Formula	Space group	Theory	Estimated minimum direct band gap [eV]
PdSr2O4	Imma, No. 74	ML-GW (G₀W₀@HSE06)	2.60
Sn2GeF6	R-3, No. 148	ML-HSE06 hybrid DFT	4.64
Cd6MoAs7P7	R3, No. 146	ML-HSE06 hybrid DFT	0.93
Cu9La20O40	P-1, No. 2	ML-r²SCANh	1.18
CaCs3Te5F25	Pnnm, No. 58	ML-r2SCAN meta-GGA	5.51
IrUS4	P2/m, No. 10	ML-HSE06 hybrid DFT	1.87
Zn3(C4O4)2(OH)2	C2/m, No. 12	ML-r²SCAN+rVV10	3.14
BiLu2K3O6	C2/m, No. 12	ML-HSE06 hybrid DFT	4.35
Sc6WO12	R-3	ML-HSE06 hybrid DFT	4.78
Ce2UCs2S6	C2/m, No. 12	ML-r²SCAN+rVV10	0.52
TeVO4N	C2/m	ML-r²SCAN+rVV10	2.11
TiGeO4	P-1, No. 2	ML-HSE06 hybrid DFT	4.48
CoY4Ce2I10	P-1, No. 2	ML-HSE06 hybrid DFT	0.98
Ge14H14BrNO	P-1, No. 2	ML-r²SCAN+rVV10	1.75
MoRbF6	R-3, No. 148	ML-HSE06 hybrid DFT	2.24
TiLi6Se2O11	R3, No. 146	ML-r2SCAN meta-GGA	3.16
CaB2C2	I4/mcm, No. 140	ML-HSE06 hybrid DFT	1.51
Ca4GeTeI2	P2/m, No. 10	ML-HSE06 hybrid DFT	0.84
Cd2CaF6	P42/mnm, No. 136	ML-HSE06 hybrid DFT	6.08
W2Se3S	P3m1, No. 156	ML-r²SCAN+rVV10	1.19
HfY2SrTe6	C2/m, No. 12	ML-r²SCAN+rVV10	1.58
In4SeTe5	Pmmn, No. 59	ML-HSE06 hybrid DFT	0.52
Zr3SiO8	I-42m, No. 121	ML-r2SCAN meta-GGA	4.65
WReBrCl	R3m	ML-r²SCAN+rVV10	0.96